orthorhombic YAl6AsSe15O (Pnma, no. 62), F atom occupying an O lattice site, in the growth limit that most favours this defect by ML-r2SCAN with HSE06 band edges (remark: further charges may be stable) => midgap formation energy 0.99 eV
Rb2AlGaTe4C18 (P21/m), (001) surface by ML-DFT-r2SCAN => *CO adsorption energy ΔE from r2SCAN -0.22 eV
Co(0001) on PbF2(110) (fluorite structure) by ML-r2SCAN+rVV10 with HSE06 band edges => n-type barrier height 2.31 eV
Pnma SrNbO3(101) on Pm-3m UO3(100), fit 3 by ML-r2SCAN+rVV10 with HSE06 band edges (remark: this method failed a lab check) => n-type barrier height 0.36 eV
amorphous Co66Ge34 oxide by ML-r2SCAN with HSE06's shift (remark: a learned potential made the glass; this method failed a lab check) => predicted Eg (Tauc) 3.99 eV
P21/c La2Si2O7(011) on I-42d CuInSe2(110) by ML-r2SCAN+rVV10 with HSE06 band edges => hole barrier from La2Si2O7 into CuInSe2 -2.43 eV
Fe2B on BAs(110) by ML-r2SCAN with HSE06 band edges (remark: this method failed a lab check) => n-type barrier height 1.26 eV
tetragonal Mn7SnMo21W7 (P4/mmm, no. 123) by ML-DFT-r2SCAN (remark: without LO-TO splitting) => highest optical phonon frequency at Γ 305 cm-1
triclinic TiVO5 (P1, no. 1) by ML-DFT-r2SCAN => static dielectric constant ε0 24.7
junction between Al0.75Ga0.25As and ZnS0.5Te0.5, (110) orientation, at the in-plane lattice constant of GaSb by ML-HSE06 with spin–orbit coupling (remark: this method failed a lab check) => hole barrier from Al0.75Ga0.25As into ZnS0.5Te0.5 0.24 eV
Sr2Pt2Bi3 (C2/m), (100) surface by ML-r2SCAN+rVV10 => surface energy σ 0.62 J/m^2
triclinic Se12H14As2S6 (P-1, no. 2) by ML-r2SCAN+rVV10 => mh* 2.39 m_e